Estimates, from a fitted model

Columns: ML-estimated energy of formation [eV/atom]; ML-estimated thermal conductivity [W/(m K)]; ML-estimated Debye temperature [kelvins]
Cr<sub>7</sub>N<sub>3</sub> = -0.42 10 657
Na<sub>6</sub>SbAs<sub>3</sub>O = -0.73 1.0 237
ZnH<sub>2</sub>MoO<sub>5</sub> = -1.63 1.9 339
hafnium(II) chloride = -1.79 7.7 236
Cs2CdFe3Cl10 = -1.54 0.8 185
EuCd<sub>6</sub> = -0.24 22 192
SmH<sub>5</sub>O<sub>4</sub> = -1.81 2.3 400
Na<sub>0.03</sub>Ni<sub>0.97</sub>O = -1.26 21 596
Ho7Se = -0.50 4.4 189
Fe<sub>2</sub>VIn = -0.05 15 381
Pt<sub>17</sub>Se<sub>15</sub> = -0.29 21 223
monoclinic SrF<sub>4</sub> (space group P2<sub>1</sub>/m) = -2.53 1.6 271
Zn<sub>3</sub>Ge<sub>2</sub> = 0.00 17 309
Br<sub>6</sub>K<sub>2</sub>Nb = -1.55 0.53 129
TeS2 = 0.00 1.8 177
Lu3S4Cl (space group Cmcm) = -2.31 2.7 241